Estimated by a model fitted to DFT

bixbyite In2O3, C–Mn complex (C_O–Mn_i) by estimated hybrid DFT (HSE06) (remark: shallow levels aren't counted) → (4+/5+) defect level above the top of the valence band 1.44 eV
InP, Al–P complex (AlIn–PIn) by ML-hybrid DFT (HSE06) (remark: shallow levels aren't counted) → (+/2+) defect level above the top of the valence band 0.92 eV
GaAs, defect pair of Si incorporated on the As sublattice and a vanadium interstitial defect by estimated hybrid DFT (HSE06) (remark: shallow levels aren't counted) → (0/+) defect level above the top of the valence band 0.75 eV
c-BN, Sc–Na complex (Sc_B–Na_i) by ML-predicted hybrid DFT (HSE06) (remark: shallow levels aren't counted) → (-/0) defect level above the top of the valence band 5.64 eV